Compound & Symmetry & System & Method & Remark & Formation energy of the defect with the Fermi level at mid-gap, under growth conditions that favour it [eV] \\
\hline
ScAlSe3 & Cmc2_1, #36 & H at an interstitial site & an ML model of the study of a defect (r²SCAN+rVV10, against HSE06's band edges) & further charges may be stable & 1.59 \\